Surrogate-model predictions

Crystal & Functional & Remark & W_sep [J m-2] \\
\hline
Pd2B(101) [Pnnm]/AlGaAs2(100) [P-4m2] [zincblende (110)] interface & ML-estimated r²SCAN+rVV10 & this method failed a lab check: work of separation & 1.6 \\
ScSb(100) [Fm-3m]/CaSnO3(10-14) [R-3] interface & ML-estimated r²SCAN+rVV10 & this method failed a lab check: work of separation & 1.3 \\
HoTe(100) [Fm-3m]/KInTe2(110) [I4/mcm] interface & ML-estimated r²SCAN+rVV10 & this method failed a lab check: work of separation & 0.6 \\
P42/mnm GeO2(100) on P212121 BaGeO3(001) & ML-estimated r²SCAN+rVV10 & - & 1 \\
ScS(100) [Fm-3m]/PdCoO2(01-15) [R-3m] interface & ML-estimated r²SCAN+rVV10 & - & 3.2 \\
HfO2(101) [P42/nmc]/NiCl2(0001) [R-3m] interface & ML-estimated r²SCAN+rVV10 & - & 0.4 \\
NiMnSb(100) [F-43m]/Rb2S3(100) [Cmc21] interface & ML-estimated r²SCAN+rVV10 & this method failed a lab check: work of separation & 1.6 \\
Ni(111) [Fm-3m]/ScB12(111) [Fm-3m] interface & ML-estimated r²SCAN+rVV10 & - & 5.5 \\
Pd2B(010) [Pnnm]/Sm2O2S(01-11) [P-3m1] interface & ML-estimated r²SCAN+rVV10 & this method failed a lab check: work of separation & 1 \\
InGaAs2(100) [P-4m2] [zincblende (110)]/K3Sb(0001) [P63/mmc] interface & ML-estimated r²SCAN+rVV10 & - & 0.5 \\
NbB(001) [Cmcm]/Li(111) [Im-3m] interface & ML-estimated r²SCAN+rVV10 & - & 2.3 \\
Tc(0001) [P63/mmc]/ZnTiO3(0001) [R-3] interface & ML-estimated r²SCAN+rVV10 & this method failed a lab check: work of separation & 1.5 \\